Surrogate-model predictions

## YPd3(111) on a Pt(110) substrate
ML-r²SCAN+rVV10 results
interface separation energy: 3.71 J/m2

## VB2(10-11) on a CoPt(001) substrate
ML-r²SCAN+rVV10 results
interface separation energy: 4.78 J/m2

## LiNbO2(0001) on a Na2PtO2(011) substrate
ML-r²SCAN+rVV10 results
interface separation energy: 1.84 J/m2

## FeCo(110) on a Sr3GeO(100) substrate
ML-r²SCAN+rVV10 results
remark: this method failed a lab check: work of separation
interface separation energy: 1.29 J/m2